Rough figures, taken from calculations and perturbed at random

Task: estimate the approximate HSE06 result for a Mg_Ga-S_O pair in beta-gallium(III) oxide.
Answer: (+/-) level relative to the valence band maximum 1.81 eV

Task: estimate the approximate r²SCAN result for interstitial helium (He_i) diffusion in rhombohedral LAO (q=0).
Answer: migration barrier in all three dimensions 0.84 eV

Q: What does approximate HSE06 give for a B_Si-V_N pair in beta-silicon nitride (remark: B_Si–v_N(-4) can rearrange into a lower defect; the host may rearrange around B_Si–v_N(-4); B_Si–v_N(-4) may not be converged)?
A: The E_bind (> 0 is attractive) for B_Si′ + V_N′′′ -> (B_Si-V_N)′′′′ is -1.66 eV.

Task: estimate the approximate HSE06 result for C on Si's site next to S on Si's site in diamond cubic Si (Fd-3m).
Answer: E_bind (> 0 is attractive) for C_Si^{×} + S_Si^{×} -> (C_Si-S_Si)^{×} 1.38 eV

Q: What does approximate HSE06 give for Sc on Al's site next to a vacancy of N in wurtzite AlN (P63mc)?
A: The E_bind (> 0 is attractive) for Sc_Al^{×} + V_N^{×} -> (Sc_Al-V_N)^{×} is 1.11 eV.

Q: What does approximate HSE06 give for vacancy-mediated strontium diffusion on the germanium sublattice in rutile germania (q=-6) (remark: The guest and the vacancy have formal charges of one sign, so they may repel, and be kept together only by the definition)?
A: The migration energy along [1 1 0] is 2.99 eV.

Q: What does approximate r²SCAN give for Na migration by the interstitial mechanism in LiTaO3 (R3c) (rhombohedral, charge +1)?
A: The migration barrier in all three dimensions is 2.22 eV.

Q: What does approximate HSE06 give for vacancy-mediated nitrogen diffusion on the oxygen sublattice in anatase titania (q=+1) (remark: The lowest form's or the saddle's largest moves, in the smaller cell and then in HSE06, add up to over 0.8 Å, so HSE06's value is less sure)?
A: The migration energy along [0 1 0] is 1.85 eV.